{"compound": "monolayer GaS on TiSe2", "method": "ML-r2SCAN+rVV10 with HSE06 band edges", "remark": "this method failed a lab check", "Schottky barrier height for electrons [eV]": 1.86}
{"compound": "bilayer VRuS4", "method": "ML-r2SCAN+rVV10", "remark": "this method failed a lab check", "work of adhesion [J/m²]": 0.378}
{"compound": "TiNbRh", "space_group": "Cmcm", "method": "ML-r2SCAN", "shear modulus [GPa]": 72}
{"compound": "C16H20Br2Zn4O4", "space_group": "C2", "method": "ML-HSE06", "estimated electronic band gap [eV]": 4.75}
{"compound": "Ga3AlN4", "space_group": "P-43m", "method": "an ML model of an optimally tuned hybrid with spin-orbit coupling", "estimated electronic band gap [eV]": 4.07}
{"compound": "Ca0.5Pb0.5ZrO3/PbSnO3, (001) orientation, at the in-plane lattice constant of SrZr0.5Hf0.5O3", "method": "an ML model of a dielectric-dependent hybrid + spin-orbit coupling", "remark": "this method failed a lab check", "valence band offset (Ca0.5Pb0.5ZrO3 relative to PbSnO3) [eV]": 0.42}
{"compound": "Zr-terminated SrZrO3 (010) (orthorhombic perovskite type)–Bi (0001) interface", "method": "ML-r2SCAN+rVV10", "remark": "this method failed a lab check", "interfacial work of separation [J/m²]": 0.43}
{"compound": "Zn3SeS2", "space_group": "Cmc21", "method": "ML-r2SCAN and r2SCAN+rVV10", "static dielectric constant ε0": 8.7}
{"compound": "a-Ti38As16Se32S14 (at.%)", "method": "ML-r2SCAN+rVV10", "remark": "a learned potential made the glass", "mass density (ρ) [g/cm^3]": 4.39}
{"compound": "P-3m1 MgBr2(0001) on I4/mmm La2O2Te(101), fit 2", "method": "ML-r2SCAN+rVV10", "remark": "this method failed a lab check", "interfacial work of separation [J/m²]": 0.23}
{"compound": "LaTaO4", "space_group": "P2/c", "system": "300 K", "method": "ML-r2SCAN", "phonon thermal conductivity of the isotopically pure crystal [W/(m K)]": 6.4}
{"compound": "Mn2Pt6B", "space_group": "P4/mmm", "system": "(001) surface", "method": "ML-r2SCAN", "surface energy [J/m²]": 1.68}
{"compound": "Ag2PdF4", "space_group": "C2/m", "method": "ML-HSE06", "estimated electronic band gap [eV]": 2.63}
{"compound": "PdCd4O5", "space_group": "I4/mmm", "system": "(101) surface", "method": "ML-r2SCAN", "WF [eV]": 4.73}
{"compound": "Cs5Mn4Ga5Ni2Te2", "space_group": "Pc", "method": "ML-r2SCAN", "bulk modulus B [GPa]": 20.6}
{"compound": "IrRuO5", "space_group": "Pmma", "method": "ML-r2SCAN+rVV10", "estimated electronic band gap [eV]": 0.00}
{"compound": "K2PbP4O12", "space_group": "I-4", "method": "ML-HSE06", "estimated electronic band gap [eV]": 6.46}
{"compound": "Hf3As2", "space_group": "Pnma", "system": "(101) surface", "method": "ML-r2SCAN", "ΔE_O* (r2SCAN) [eV]": -3.59}
{"compound": "Fe2TaS3", "space_group": "P21/m", "system": "v_Fe[0], under iron-rich conditions", "method": "ML-r2SCAN+rVV10", "ΔEf [eV]": 0.69}
{"compound": "RaZnOS", "space_group": "Cmcm", "system": "300 K", "method": "ML-r2SCAN", "phonon thermal conductivity of the isotopically pure crystal [W/(m K)]": 2.57}
{"compound": "hexagonal NbN (10-12) on a Sr2GeSe4 (010) substrate, fit 3", "method": "ML-r2SCAN+rVV10 with HSE06 band edges", "remark": "this method failed a lab check", "Schottky barrier height for electrons [eV]": 0.44}
{"compound": "crystalline NbMn gate electrode on amorphous HfO2, with 7 interfacial O atoms per nm²", "method": "ML-r2SCAN", "remark": "a learned potential made the glass; this method failed a lab check", "effective work function (EWF) [eV]": 4.25}
{"compound": "Nb15InC16", "space_group": "Im-3m", "method": "ML-r2SCAN", "shear modulus [GPa]": 195}
{"compound": "GdVO4", "space_group": "Cmcm", "system": "C_O", "method": "ML-HSE06", "remark": "further charges may be stable", "(0/+) CTL above the VBM [eV]": 3.28}
{"compound": "Sr4RhNbO8", "space_group": "Cmmm", "system": "O vacancy", "method": "ML-r2SCAN with HSE06 band edges", "remark": "further charges may be stable", "(0/+) CTL above the VBM [eV]": 1.57}
{"compound": "a-TeO2–TiO2–Ta2O5 (66.7 mol% TeO2, 27.5 mol% TiO2, 5.8 mol% Ta2O5)", "method": "ML-r2SCAN", "remark": "a learned potential made the glass", "static dielectric constant ε0": 23.6}
{"compound": "In0.375Ga0.625As/In0.9375Al0.0625As0.125P0.875, (001) orientation, at the in-plane lattice constant of GaAs", "method": "ML-HSE06 + spin-orbit coupling", "remark": "this method failed a lab check", "conduction band offset (In0.9375Al0.0625As0.125P0.875 relative to In0.375Ga0.625As) [eV]": 0.21}
{"compound": "ScAl3 (100)/SrGa4 (112) junction", "method": "ML-r2SCAN+rVV10", "remark": "this method failed a lab check", "interfacial work of separation [J/m²]": 1.80}
{"compound": "amorphous Si82Ca12B6 oxynitride with 22% N", "method": "ML-r2SCAN+rVV10", "remark": "a learned potential made the glass", "mass density (ρ) [g/cm^3]": 2.50}
{"compound": "KRbPuAmI2O12", "space_group": "P21", "method": "ML-r2SCAN", "static dielectric constant ε0": 10.7}
{"compound": "a-HfO2–La2O3–BaO (75.4 mol% HfO2, 14.3 mol% La2O3, 10.3 mol% BaO)", "method": "ML-r2SCAN with HSE06's shift", "remark": "a learned potential made the glass; this method failed a lab check", "estimated optical band gap (Tauc) [eV]": 5.48}
{"compound": "Ba3MgZn4Cd2Sn2Se14", "space_group": "I-4m2", "system": "(110) surface", "method": "ML-r2SCAN", "ionization potential [eV]": 5.49}